About these data: all values are estimated by a machine-learned model of the named method and are neither calculated nor measured. Some random noise has been added.

At the ML-predicted r2SCAN+rVV10 level, the relaxed work of adhesion for an overlayer of Ti(0001) on Sr-ended orthorhombic perovskite-type SrHfO3(010) with 9.5 atoms of H per square nanometre at the buried interface (remark: this method failed a lab check: a work of adhesion's change between two substrates) is 1.6 J/m2.
The relaxed interfacial work of separation obtained with ML-predicted r2SCAN+rVV10 for the W(110)/HfC(001) (rock salt structure) interface with an amount of H equivalent to 0.42 ML (remark: this method has passed no lab check, and failed one on pairs that react) is 2.60 J/m2.
The relaxed film-substrate work of separation for the Au(001)/β-gallia-type Ga2O3(010) interface with 10.2 atoms/nm² of Mn (remark: not checked against measurements), according to ML-predicted r2SCAN, is 2.3 J/m2.
The relaxed separation work that ML-predicted r2SCAN+rVV10 assigns to Ta(110) on In2O3(110) (bixbyite structure) with 9.6 atoms/nm² of H where the two meet (remark: this method failed a lab check: a work of adhesion's change between two substrates) is about 2.2 J/m².
The impurity-modified work of separation obtained with ML-predicted r2SCAN+rVV10 for the Pd(111)-on-baddeleyite-type HfO2(111) interface carrying 1/4 ML of N (remark: this method failed a lab check: a work of adhesion's change between two substrates) is about 0.7 J/m2.
The ML-predicted r2SCAN number for the relaxed work of adhesion of Hf-ended SrHfO3(101) (orthorhombic perovskite structure) coated with TiAl(101), with 5.3e14 atoms/cm² of F at the boundary (remark: not checked against measurements) is about 0.2 J/m².
Going by ML-predicted r2SCAN+rVV10, the relaxed separation work (lower of the values for leaving the impurity on the film or on the substrate) for the interface between AgMg(110) and MoB(112) (α-MoB structure) containing C at an areal density of 5.2 nm^-2 (remark: this method has passed no lab check, and failed one on pairs that react) should be 2.04 J/m2.
If you need the relaxed separation work for Ag(111) in contact with Ta-ended TaB2(0001) (aluminium diboride structure) across an interface containing 8.7e14 atoms/cm² of F (remark: not checked against measurements), ML-predicted r2SCAN gives 0.52 J/m².
Based on ML-predicted r2SCAN, the work of separation (relaxed, with the impurity staying on whichever surface gives the lower energy) for the In(101)/Al-ended 211 MAX-type V2AlC(0001) interface after the addition of C at a coverage of 1 ML (remark: not checked against measurements) is estimated at about 0.3 J/m2.
Evaluating the relaxed separation work (lower of the values for leaving the impurity on the film or on the substrate) for Si-ended X1 oxyorthosilicate-type La2SiO5(010) covered first with Cl at a dose of 1.3e15 cm^-2 and then with CuAu(101) (remark: not checked against measurements) with ML-predicted r2SCAN gives 0.05 J/m².
Our ML-predicted r2SCAN estimate of the relaxed separation work (lower of the values for leaving the impurity on the film or on the substrate) for an interface holding H impurities at 7.5e14 cm⁻² between Cu(111) and ZnTiO3(0001) (ilmenite structure) (remark: not checked against measurements) is about 0.5 J/m2.
Question: For In(101) on TiSi-ended Ti5Si3(10-11) (Mn5Si3 structure) with an amount of B equivalent to 0.58 ML between them (remark: this method has passed no lab check, and failed one on pairs that react), what is the work of separation in ML-predicted r2SCAN+rVV10? Answer: 1.91 J/m².
